Estimates from a network trained on simulations (not simulated directly):

cubic ScPt3(100) on top of cubic MgAg(111) by ML-r²SCAN+rVV10 (remark: this method failed a lab check) => work of separation W_sep 3.26 J m⁻²
monoclinic La2SiO5(100) on top of orthorhombic Ca2SnO4(101) by ML-r²SCAN+rVV10 (remark: this method failed a lab check) => work of separation W_sep 1.32 J m⁻²